Surrogate-model predictions

surrogate r²SCAN+rVV10 predicts that cubic AlAs(110) deposited on hexagonal YSF(10-10) has an ideal work of separation (W_sep) of 0.9 J m-2.

surrogate r²SCAN+rVV10 predicts that Pm-3m VIr3(111) on C2/m Lu2Si2O7(110) (remark: this method failed a lab check: work of separation) has an ideal work of separation (W_sep) of 1.3 J m-2.

surrogate r²SCAN+rVV10 gives hexagonal Ti(0001) deposited on tetragonal Y₂BiO₂(103) an ideal work of separation (W_sep) of 2.6 J m-2.

surrogate r²SCAN+rVV10 predicts that tetragonal Zr₂Si(001) deposited on cubic PbS(100) (remark: this method failed a lab check: work of separation) has an ideal work of separation (W_sep) of 2.9 J m-2.

surrogate r²SCAN+rVV10 predicts that hexagonal TaB₂(10-12) deposited on tetragonal W₂B(101) has an ideal work of separation (W_sep) of 4.3 J m-2.

surrogate r²SCAN+rVV10 predicts that Pmmn Cu3Sn(021) on Fm-3m ThGe(100) has an ideal work of separation (W_sep) of 2.1 J m-2.

surrogate r²SCAN+rVV10 gives body-centered cubic W(110) deposited on cubic KMgF₃(100) (remark: this method failed a lab check: work of separation) an ideal work of separation (W_sep) of 0.5 J m-2.

surrogate r²SCAN+rVV10 predicts that sodalite-type Ca₄Al₆O₁₃(100) deposited on rhombohedral AgScO₂(01-12) has an ideal work of separation (W_sep) of 1.2 J m-2.

surrogate r²SCAN+rVV10 predicts that Ca(001) on LiF(001) (rock salt structure) (remark: this method failed a lab check: a work of adhesion's change between two substrates) has a separation work of 0.3 J m-2.

surrogate r²SCAN+rVV10 predicts that P-6m2 MoP(10-11) on Cmcm LaRh(010) has an ideal work of separation (W_sep) of 2.5 J m-2.

surrogate r²SCAN+rVV10 gives hexagonal WB₂(0001) deposited on D0a Cu₃Al(100) an ideal work of separation (W_sep) of 4.3 J m-2.

surrogate r²SCAN+rVV10 gives orthorhombic Ag₂SO₄(001) deposited on rhombohedral CaPtF₆(01-12) an ideal work of separation (W_sep) of 0.6 J m-2.

surrogate r²SCAN+rVV10 gives hexagonal Zr₅Ge₃(0001) deposited on face-centered cubic Rh(100) an ideal work of separation (W_sep) of 4.5 J m-2.

surrogate r²SCAN+rVV10 predicts that hexagonal Tc(10-11) deposited on cubic CsPbF₃(110) (remark: this method failed a lab check: work of separation) has an ideal work of separation (W_sep) of 1 J m-2.

surrogate r²SCAN+rVV10 gives orthorhombic perovskite SrNbO₃(100) deposited on cubic SrZrO₃(110) (remark: this method failed a lab check: work of separation) an ideal work of separation (W_sep) of 2.9 J m-2.

surrogate r²SCAN+rVV10 gives L12-ordered CuAu₃(100) deposited on tetragonal Cr₅B₃(001) an ideal work of separation (W_sep) of 4.4 J m-2.

surrogate r²SCAN+rVV10 predicts that cubic perovskite KTaO₃(110) deposited on NaCl-type KI(110) has an ideal work of separation (W_sep) of 0.6 J m-2.

surrogate r²SCAN+rVV10 gives orthorhombic AlInN₂(010) [wurtzite (10-10)] deposited on palmierite-type Sr₃V₂O₈(0001) an ideal work of separation (W_sep) of 1.2 J m-2.

surrogate r²SCAN+rVV10 predicts that P4/mbm V3B2(100) on P63mc CdSe(10-10) (remark: this method failed a lab check: work of separation) has an ideal work of separation (W_sep) of 2 J m-2.

surrogate r²SCAN+rVV10 predicts that face-centered cubic Th(100) deposited on tetragonal Mo₅Si₃(101) has an ideal work of separation (W_sep) of 3.4 J m-2.

surrogate r²SCAN+rVV10 predicts that corundum-type Al₂O₃(01−12) covered by NiAl(110) (remark: this method failed a lab check: a work of adhesion's change between two substrates) has a separation work of 1.2 J m-2.

surrogate r²SCAN+rVV10 gives rutile-type RuO₂(100) deposited on CsCl-type YAg(110) an ideal work of separation (W_sep) of 3.7 J m-2.

surrogate r²SCAN+rVV10 predicts that α-CaF₂(110) deposited on tetragonal SnO(001) has an ideal work of separation (W_sep) of 0.3 J m-2.

surrogate r²SCAN+rVV10 predicts that monoclinic Ga₂Se₃(010) deposited on rhombohedral KLaO₂(0001) has an ideal work of separation (W_sep) of 0.3 J m-2.

surrogate r²SCAN+rVV10 predicts that ZrC(001) covered by Ag(001) (remark: this method has passed no lab check, and failed one on pairs that react) has a separation work of 1.5 J m-2.

surrogate r²SCAN+rVV10 gives CsCl-type VTc(110) deposited on trigonal Ta₂C(01-11) an ideal work of separation (W_sep) of 4.6 J m-2.

surrogate r²SCAN+rVV10 gives FeB-type ZrGe(110) deposited on bct In(110) an ideal work of separation (W_sep) of 1.6 J m-2.

surrogate r²SCAN+rVV10 predicts that rutile-type IrO₂(100) deposited on orthorhombic BaCeO₃(001) (remark: this method failed a lab check: work of separation) has an ideal work of separation (W_sep) of 2.1 J m-2.

surrogate r²SCAN+rVV10 gives cubic CoSi(100) deposited on MAX-phase Ti₂GaN(0001) an ideal work of separation (W_sep) of 4.7 J m-2.

surrogate r²SCAN+rVV10 gives Y(0001) on Y2Si2O7(111) (thortveitite structure) (remark: this method failed a lab check: a work of adhesion's change between two substrates) a separation work of 1.6 J m-2.

surrogate r²SCAN+rVV10 predicts that α-CaF₂(111) deposited on β-BaCu₄S₃(010) has an ideal work of separation (W_sep) of 0.4 J m-2.

surrogate r²SCAN+rVV10 gives hexagonal NbN(10-12) deposited on cubic LaTe(100) an ideal work of separation (W_sep) of 2.4 J m-2.